Estimates, from a fitted model

# ML-estimated atomic volume [Å³/atom]; ML-estimated melting point T_m [kelvin]; ML-estimated characteristic Debye temperature [kelvins]; ML-estimated formation enthalpy [eV/atom]; ML-estimated thermal conductivity k [W/(m K)]
Ag8Cs3S6 25 992 161 -0.52 0.319
MgTaH7C5NO4 10.9 664 321 -0.8 2.00
Cr2C9O9 15.6 784 341 -0.8 6.1
OH6Mo4Ga3 10.0 1021 402 -0.28 10.0
TbSbS 24 1787 263 -1.6 12.8
Tb2H2C (P-3m1, no. 164) 14.2 1683 380 -0.67 4.52
KScAs1.2P0.8H2O8 12.6 1115 420 -2.2 2.00
BaSc2Te4 (Pnma) 32 1597 207 -1.6 1.11
K0.01Ag0.99H6C6NO4 10.2 512 264 -0.42 1.61
Cs2ClI3S11 31 527 139 -0.42 0.72
CaLi2SiS4 19.3 1412 377 -1.6 2.48
V2Zn2H8Br2O7C2 12.0 810 300 -1.3 1.46
HgGe2S2N2 18.0 1099 274 -0.17 3.00
praseodymium orthoborate 12.1 1829 465 -3.4 2.66
CoPrBa3O6 (R-3c, no. 167) 16.5 1834 310 -2.8 1.11
In9Co2 22 640 206 -0.06 21.4